Mg in the Cu matrix (T = 600 K)
functional: ML-DFT-r2SCAN
free energy of segregation to grain boundaries: -0.46 eV

rhombohedral intermetallic Au₂Cu₃Ga (0001) (#166)
functional: ML-DFT-r2SCAN
surface energy: 1.11 J/m2

NiTiO₃(10-11) (R-3) on top of AlInP₂(100) (P-4m2) [zincblende (110)]
functional: ML-r²SCAN+rVV10 with HSE06 band edges
valence offset (film less substrate): -2.08 eV

tetragonal GdZr₆Fe₃B₅ (gadolinium zirconium iron boride) (#139), (001) surface plane
functional: ML-DFT-PBEsol
surface energy: 1.39 J/m2

Re(0001) on LaOBr(001) (matlockite structure)
functional: ML-r²SCAN+rVV10
remark: this method failed a lab check
work of separation: 0.52 J/m²

amorphous La60Si15Zr13Sr12 oxide
functional: ML-r²SCAN+rVV10
remark: a learned potential made the glass
density: 5.53 g/cm³

orthorhombic Ag₂CdSiS₄ (011) (#31)
functional: ML-DFT-r2SCAN
surface energy: 0.28 J/m2

monoclinic SrGa₈Se₉S₄ (#4), temperature: 300
functional: ML-r²SCAN+rVV10
mean lattice thermal conductivity with one isotope of each element at 300 K by the Boltzmann equation in r2SCAN: 1.03 W/(m K)

LaScO₃(010) covered by Rh(001)
functional: ML-r²SCAN+rVV10 with HSE06 band edges
electron barrier: 3.37 eV

monoclinic Ra₂Ti₁₃O₂₂ (radium titanium oxide) (#4), neutral vacant radium site (Va_{Ra}), Ra-rich
functional: ML-r²SCAN+U
formation energy: 3.70 eV

monolayer ZrNCl on Cd(10-10)
functional: ML-r²SCAN+rVV10 with HSE06 band edges
remark: this method failed a lab check
electron barrier: 0.16 eV

tetragonal intermetallic CrGa₂Co₂Ag₃ (111) (#123)
functional: ML-r²SCAN+rVV10
surface energy: 1.56 J/m2